| formula | theory | result |
|---|---|---|
| InAs/GaAs0.8125P0.125Sb0.0625 on In0.625Al0.375P(001) | ML-HSE06 + spin-orbit coupling | predicted Eg(GaAs₀.₈₁₂₅P₀.₁₂₅Sb₀.₀₆₂₅) 1.1 eV |
| Si0.1875Ge0.8125/Al0.25Ga0.75As0.875P0.125 on Cd0.625Mg0.375S(110) | ML-HSE06 + spin-orbit coupling | predicted Eg(Al₀.₂₅Ga₀.₇₅As₀.₈₇₅P₀.₁₂₅) 1.2 eV |
| interface of InGaSb (In fraction 0.4375) with InAlAs (In fraction 0.4375), coherently strained to (001)-oriented GaSb | ML-HSE06 + spin-orbit coupling | predicted Eg(In₀.₄₃₇₅Al₀.₅₆₂₅As) 1.0 eV |
| interface of HgZnS (Hg fraction 0.375) with Cd₀.₀₆₂₅Mg₀.₉₃₇₅S₀.₈₁₂₅Se₀.₁₈₇₅, coherently strained to (110)-oriented InP | ML-HSE06 + spin-orbit coupling | predicted Eg(Cd₀.₀₆₂₅Mg₀.₉₃₇₅S₀.₈₁₂₅Se₀.₁₈₇₅) 3.5 eV |
| interface of In₀.₅₆₂₅Al₀.₄₃₇₅As₀.₆₂₅P₀.₃₇₅ with InAlAs (In fraction 0.125), coherently strained to (001)-oriented In₀.₁₂₅Al₀.₈₇₅Sb | ML-HSE06 + spin-orbit coupling | predicted Eg(In₀.₁₂₅Al₀.₈₇₅As) 0.8 eV |
| interface of GeSn (Sn fraction 0.09375) with GaAs, coherently strained to (001)-oriented InP | ML-HSE06 + spin-orbit coupling | predicted Eg(GaAs) 0.7 eV |
| interface of HgCdS (Hg fraction 0.4375) with InAlAs (In fraction 0.4375), coherently strained to (001)-oriented InAs | ML-HSE06 + spin-orbit coupling | predicted Eg(In₀.₄₃₇₅Al₀.₅₆₂₅As) 1.1 eV |
| Al0.9375Ga0.0625Sb/Al0.6875Ga0.3125Sb on InP(001) | ML-HSE06 + spin-orbit coupling | predicted Eg(Al₀.₆₈₇₅Ga₀.₃₁₂₅Sb) 1.0 eV |